Approximate values: calculated results with some random noise added.

The approximate r²SCAN number for the unrelaxed W_sep of PdSi deposited on Al2O3 (remark: a learned potential made the glass) is 1.56 J/m2.
Estimated unrelaxed work of adhesion for the ZrTe2/1L-ZrSe3 contact (approximate r²SCAN+rVV10): about 0.21 J/m2.
If approximate r²SCAN is used for W3Al on amorphous HfSiO4 (remark: a learned potential made the glass), the resulting unrelaxed W_sep is about 1.34 J/m2.
Density functional theory with approximate r²SCAN puts the unrelaxed W_sep for crystalline HfTa deposited on HfSiO4, interfacial oxygen 7 nm⁻² (remark: a learned potential made the glass) at 2.2 J/m2.
Using approximate r²SCAN, we find that the unrelaxed W_sep for Mo deposited on HfSiO4 (remark: a learned potential made the glass) is 1.3 J/m2.
Based on approximate r²SCAN, the unrelaxed W_sep for BiNi deposited on ZrO2 (remark: a learned potential made the glass) is estimated at 0.4 J/m2.
Estimated unrelaxed W_sep for crystalline AgMo deposited on HfO2, interfacial oxygen 4.5 nm⁻² (remark: a learned potential made the glass) (approximate r²SCAN): about 1.52 J/m2.
Turning to the Au (110)/1L-PtSe2 contact, the approximate r²SCAN+rVV10 unrelaxed work of adhesion amounts to about 0.8 J/m2.
As for the Zn (0001)/1L-PbI2 contact, the unrelaxed work of adhesion with approximate r²SCAN+rVV10 comes out at about 0.1 J/m2.
For a system consisting of NiRe on amorphous ZrO2 (remark: a learned potential made the glass), the approximate r²SCAN unrelaxed W_sep is 2.7 J/m2.
The predicted unrelaxed work of adhesion for the TaC (100)/1L-α-In2Se3 (octahedral In down) contact (remark: the sheet didn't stay whole), using approximate r²SCAN+rVV10, is about 1.28 J/m2.
The predicted unrelaxed W_sep for largely disordered La3Ni deposited on Al2O3, interfacial oxygen 4.5 nm⁻² (remark: a learned potential made the glass), using approximate r²SCAN, is about 3.8 J/m2.
Within approximate r²SCAN, the unrelaxed W_sep for Mn3Mg deposited on SiO2 (remark: a learned potential made the glass) comes to about 1.20 J/m2.
When monolayer MoTe2 on Ag(111) is treated with approximate r²SCAN+rVV10, the unrelaxed work of adhesion is 0.70 J/m2.
Approximate r²SCAN+rVV10 unrelaxed work of adhesion for the TaS2/1L-WS2 contact: 0.02 J/m2.
With exchange and correlation described by approximate r²SCAN, the unrelaxed W_sep for Al3Re on amorphous HfSiO4 (remark: a learned potential made the glass) is 1.6 J/m2.
Within the approximate r²SCAN approximation, the unrelaxed W_sep for crystalline NbTi deposited on HfO2 (remark: a learned potential made the glass) takes the value 3.49 J/m2.
With approximate r²SCAN, the unrelaxed W_sep for largely disordered LaTc deposited on Al2O3, interfacial oxygen 4.5 nm⁻² (remark: a learned potential made the glass) is 3.59 J/m2.
